Task: estimate the ML-r²SCAN+rVV10 result for C$_{12}$H$_{20}$CoHf$_{6}$Se$_{8}$S$_{2}$ in C2/m, #12.
Answer: electron effective mass 7 m_e

Q: What does ML-r2SCAN give for AlRhS$_{3}$ in Pnma, #62?
A: The electron effective mass is 1.2 m_e.